ML estimates for real and hypothetical materials (not calculations).

| Formula | Space group | Method | Formation energy per atom [eV per atom] |
|---|---|---|---|
| RhSnIrO$_6$ | P4$_2$nm, No. 102 | ML-r2SCAN | -1.21 |
| Ba2ZnMoO6 | C2/m | ML-r²SCAN+U | -2.60 |
| PbTl$_{15}$O$_{24}$ | R-3, No. 148 | ML-HSE06 | -0.64 |
| ScRhPdZn | I-4m2, No. 119 | ML-r2SCAN | -0.81 |